Surrogate-model predictions

With surrogate r2SCAN+rVV10, we obtain for Ru (0001) with a Ta$_5$N$_6$ (0001) overlayer an ideal work of separation of 2.82 J m⁻².